Neither calculated nor measured, every value below is a machine-learned model's estimate of what the named method would find. Some random noise has been added.

System: La(111) on PdSi(011) (MnP structure) with Si at an areal density of 6.0 nm^-2 trapped beneath the film (remark: not checked against measurements); functional: surrogate r2SCAN; interfacial work of separation: about 1.8 J/m2.
What does surrogate r2SCAN give for the interfacial dopant segregation energy of Zn at an interstitial site sitting between the Mo3Si film and the Ge(110) surface (remark: an idealized interface)? about -2.6 eV.
Property: binding energy (energy released when two neutral defects form a neutral pair); system: an extra Au atom between lattice sites with Sr at a site normally held by Al as its nearest neighbour in LaAlO3 (R-3c); surrogate HSE06 value: about 1.82 eV.
Our surrogate HSE06 estimate of the pair binding energy (energy of the isolated neutral defects minus that of the neutral pair) for one B atom in an interstitial position with a vacancy on the N sublattice as its nearest neighbour in cubic BN is 6.3 eV.
